Surrogate-model predictions (not simulated directly)

[ML-DFT-r2SCAN] LaRu2As2N4Co2 (C2/m, no. 12): minimum plasma frequency = 1.1 eV
[ML-DFT-r2SCAN] ZrFeCo2 (R-3m): minimum plasma frequency = 2.5 eV
[ML-DFT-r2SCAN] LaPtAu (Immm): minimum plasma frequency = 3.3 eV
[ML-DFT-r2SCAN] CaPt2B (P6222, no. 180): minimum plasma frequency = 2.9 eV
[ML-DFT-r2SCAN] Nb2Cu3Mo2 (R-3m): minimum plasma frequency = 3.5 eV
[ML-r2SCAN+U] Ca8V4CuPt3O24 (Pm): minimum plasma frequency = 0.2 eV
[ML-DFT-r2SCAN] La5Mg9Co4Cu2Ge3 (P-4m2, no. 115): minimum plasma frequency = 1.3 eV
[ML-DFT-r2SCAN] Mg9Zn4Ga6AgAu4 (F222): minimum plasma frequency = 5.0 eV
[ML-r2SCAN+rVV10] Ba18Ga3SiAu6N2 (Cm, no. 8): minimum plasma frequency = 0.9 eV
[ML-DFT-r2SCAN] Y2ZrNb2 (Immm, no. 71): minimum plasma frequency = 2.8 eV
[ML-DFT-r2SCAN] Cs2Au3Tl (Pmma): minimum plasma frequency = 0.7 eV
[ML-DFT-r2SCAN] Y4Ni3Sn4 (R3, no. 146): minimum plasma frequency = 2.0 eV